{"formula": "Ag2 Rh1 Sc1(100) surface", "sg": "P4/mmm", "xc": "ML-r2SCAN meta-GGA", "vacuum work function [eV]": 3.95}
{"formula": "Ga3 Rh1 Ru1(112) surface", "sg": "P-4c2", "xc": "ML-r2SCAN meta-GGA", "vacuum work function [eV]": 4.67}
{"formula": "Co1 Sc1(011) surface", "sg": "Pmma", "xc": "ML-r2SCAN meta-GGA", "vacuum work function [eV]": 3.27}
{"formula": "MnSb6TeIrPt7", "sg": "C2/m", "case": "(20-1) surface", "xc": "ML-r²SCAN+rVV10", "vacuum work function [eV]": 4.76}
{"formula": "La1 Ni2 Sn2(101) surface", "sg": "P4/nmm", "xc": "ML-r2SCAN meta-GGA", "vacuum work function [eV]": 3.21}
{"formula": "TaVP4", "sg": "C2/m", "case": "(112) surface", "xc": "ML-r²SCAN+rVV10", "vacuum work function [eV]": 4.85}
{"formula": "Ta1 Tc1(111) surface", "sg": "Pm-3m", "xc": "ML-r2SCAN meta-GGA", "vacuum work function [eV]": 3.99}
{"formula": "Ga1 La4 Te3(110) surface", "sg": "Cmmm", "xc": "ML-r²SCAN+rVV10", "vacuum work function [eV]": 3.34}
{"formula": "Y2MgAl3", "sg": "R-3m", "case": "(0001) surface", "xc": "ML-r²SCAN+rVV10", "vacuum work function [eV]": 3.22}
{"formula": "Cu3 Ti2(101) surface", "sg": "P4/nmm", "xc": "ML-r²SCAN+rVV10", "vacuum work function [eV]": 3.82}
{"formula": "Rh2 Ta1 Te6(101) surface", "sg": "C2/m", "xc": "ML-r²SCAN+rVV10", "vacuum work function [eV]": 4.99}
{"formula": "Al1 Mn4 Ti5(211) surface", "sg": "P4/m", "xc": "ML-r2SCAN meta-GGA", "vacuum work function [eV]": 3.92}